A fitted model's guesses (not calculations)

- cubic Zr3NbNi2 [Fd-3m]: ML-r2SCAN meta-GGA binding energy per atom relative to free atoms (SOC included) 5.6 eV atom⁻¹
- orthorhombic TiPd6Cu5 [Cmmm]: ML-r2SCAN meta-GGA ⟨ε2^inter⟩ (800–2500 nm) 41
- SnTiO3 [P4mm]: ML-r2SCAN meta-GGA phonon contribution to the static permittivity 51
- La2Ta2O7Br2 [P42/m]: ML-r2SCAN meta-GGA atomic volume 17 A^3/atom
- cubic CrAu7 [Fm-3m]: ML-r2SCAN meta-GGA universal anisotropy index A^U 0.5
- hexagonal Zr4InGaB2 [P-6m2]: ML-r2SCAN meta-GGA lightness (L*) 73
- trigonal HfZr3Al19Cr3Au [P312]: ML-r2SCAN meta-GGA LSPR quality factor −ε′/ε″ (λ = 633 nm) 0.0
- orthorhombic YHf3Ga5B2Pt6 [Pmn21]: ML-r2SCAN meta-GGA 44 component of the elastic stiffness tensor in Voigt notation 79 GPa
- orthorhombic NiGaAl6 [Fmmm]: ML-r2SCAN meta-GGA reflectivity at 633 nm 75 %
- Im-3m K(110) on P-3m1 TiSe2(0001): ML-r²SCAN+rVV10 contact potential -3.1 eV
- monoclinic Ba2AgGa2 [C2/m]: ML-r2SCAN meta-GGA unscreened plasma energy (minimum over polarisation directions) 1.6 eV
- monoclinic Ba6Mg5NbN9 [P21/c], at 300 K: ML-r2SCAN meta-GGA heat-capacity-weighted phonon–phonon linewidth in per cent of frequency 2.9